Estimates from a network trained on simulations

According to ML-r2SCAN+rVV10 with HSE06 band edges, P-6m2 WC(10-10) on Pnma Sb2S3(100) (remark: this method failed a lab check) has a Schottky barrier to the conduction band of 0.9 eV. According to ML-r2SCAN+rVV10, SrAg₂Cl₄ [No. 12] has a CBM effective mass of 0.4 mₑ.